Estimates, from a fitted model

Columns: ML-estimated phonon thermal conductivity [W/(m K)]; ML-estimated bulk modulus B [GPa]
RuGe$_{0.37}$Sb$_2$Te$_{0.63}$ 1.8 91
Li2B3Ir (P63/mmc) 10 138
HoNi0.8924SbRh0.0276 3.7 99
CoSi$_{0.98}$Ge$_{0.02}$ 9 210
PbS$_{0.92}$Se$_{0.08}$ 1.3 53
InSnP$_3$ 3.1 58
NaBe0.1Fe1.6As2 2.5 44.5
EuKSb 1.0 23.6
Rb2.35Dy2Cu1.65Se5 1.1 34.5
Ca$_{3.35}$Pr$_{0.6336}$Ce$_{0.0264}$Bi$_3$ 1.3 40.7
As3Os 11 150
AlMgFe$_2$ 7.1 106
SbTe0.97O0.03 0.61 37.5
Ag0.01Bi2S0.6O2.4 (Pnma) 1.2 39.3
EuBe$_2$Sb$_2$ 6.6 51
HfBiCo 9 134
Sb2SeMo 2.8 81
Ca5Ga2Sb6 1.2 43.9
Al$_2$GeMgSe$_6$ 2.5 37.9
AlNbPd$_2$ 2.6 171
AgNbS$_3$ 1.5 86
La$_{0.89}$Fe$_{3.9}$Ru$_{0.1}$Sb$_{12.02}$ 1.5 91
FeBi$_2$O 2.7 56
La$_{0.89}$Fe$_{3.2}$Co$_{0.8}$Sb$_{12.02}$ 1.4 90
CsHfAgSe$_3$ 0.70 31.6
Ba$_5$Al$_2$Sb$_6$ 0.79 33.4
cubic NbBiRu$_2$ (Fm$\bar{3}$m) 4.1 191
cubic MnAs$_2$Se (Im$\bar{3}$) 2.6 41.8
Co8.62Fe0.38S8 12 114
GdNbP 8 107
K$_5$CuNb$_2$ 1.5 10.6
Al$_2$SbAs 27 67